Surrogate-model predictions

ML-predicted r2SCAN+rVV10 gives AlB₂(0001)/Ti₃InN(111) a work of separation of 5.47 J/m².
ML-predicted r2SCAN+rVV10 predicts that Sr₂Ru₃O₁₀(10-1)/hexagonal NbN(10-10) has a work of separation of 1.59 J/m².
ML-predicted r2SCAN+rVV10 predicts that HfN(100)/SnO₂(100) (remark: this method failed a lab check: work of separation) has a work of separation of 3.51 J/m².
ML-predicted r2SCAN+rVV10 gives MgAu(111)/WTe₂(001) a work of separation of 0.74 J/m².